Estimated by a model fitted to DFT

Task: estimate the ML-HSE06 result for a Fe–Ga defect pair (Fe_i–Ga_Hf) in HfZrO4 (HZO) in Pc (ordered alloy structure).
Answer: binding energy Eb for Ga_Hf^-1 + Fe_i^+2 → (Ga_Hf-Fe_i)^+1 (positive = bound) 1.08 eV

Task: estimate the ML-HSE06 result for a Zr–Al defect pair (Zr_Sn–Al_Sn) in rutile tin dioxide in P42/mnm.
Answer: binding energy Eb for Al_Sn^-1 + Zr_Sn^0 → (Al_Sn-Zr_Sn)^-1 (positive = bound) 0.07 eV

Task: estimate the ML-estimated HSE06 result for In migration by the vacancy mechanism in SiC in P63mc (4H, on Si's site, paired with a vacancy of Si, charge -2).
Answer: migration barrier 3.59 eV

Q: What does ML-HSE06 give for a Cu–Si defect pair (Cu_i–Si_La) in hexagonal lanthana in P-3m1?
A: The binding energy Eb for EF at midgap (positive = bound) is 0.66 eV.

Q: What does ML-HSE06 give for Fe on Hf's site next to S on O's site in monoclinic HfO2 in P21/c (remark: shallow levels aren't counted)?
A: The charge-state transition level (+2/+1) referenced to the VBM is 1.94 eV.

Task: estimate the ML-estimated HSE06 result for a vacancy–Li defect pair (V_Ga–Li_Ga) in wurtzite gallium nitride in P63mc (remark: shallow levels aren't counted).
Answer: charge-state transition level (-3/-4) referenced to the VBM 2.61 eV

Q: What does surrogate HSE06 give for a Mn–Fe defect pair (Mn_Al–Fe_Al) in wurtzite aluminum nitride in P63mc?
A: The binding energy Eb for Fe_Al^-1 + Mn_Al^-1 → (Fe_Al-Mn_Al)^-2 (positive = bound) is -0.37 eV.

Task: estimate the ML-predicted HSE06 result for a Li–La defect pair (Li_Zn–La_Zn) in wurtzite zinc oxide in P63mc.
Answer: binding energy Eb for La_Zn^+1 + Li_Zn^-1 → (La_Zn-Li_Zn)^0 (positive = bound) 0.64 eV

Task: estimate the estimated HSE06 result for a Cr–Cd defect pair (Cr_i–Cd_C) in diamond (carbon).
Answer: binding energy Eb for EF at the CBM (positive = bound) 1.93 eV

Task: estimate the ML-HSE06 result for the Si–vacancy pair moving on the O sublattice in tetragonal zirconium dioxide (q = -2).
Answer: migration barrier 3.13 eV

Q: What does estimated HSE06 give for a Si–Ge defect pair (Si_B–Ge_B) in h-boron nitride (remark: shallow levels aren't counted)?
A: The donor ionization energy (+1/0) is 3.2 eV.

Q: What does surrogate HSE06 give for an O–La defect pair (O_i–La_In) in InGaZnO4 (IGZO) in P2/m (ordered alloy structure) (remark: shallow levels aren't counted)?
A: The donor ionization energy (+1/0) is 2.18 eV.

Task: estimate the ML-estimated r2SCAN result for Te migration by the vacancy mechanism in TiC in Fm-3m (rock-salt, on C's site, paired with a vacancy of C).
Answer: migration barrier 5.34 eV

Q: What does surrogate HSE06 give for vanadium at an interstitial site next to Be-site P in wurtzite beryllium oxide in P63mc (remark: shallow levels aren't counted)?
A: The acceptor ionization energy (0/-1) is 7.1 eV.

Q: What does ML-HSE06 give for migration of the Br interstitial in α-quartz silica (q = -1)?
A: The migration barrier is 0.21 eV.

Task: estimate the surrogate r2SCAN result for the Zn–vacancy pair moving on the Mo sublattice in bcc molybdenum.
Answer: migration barrier 1.53 eV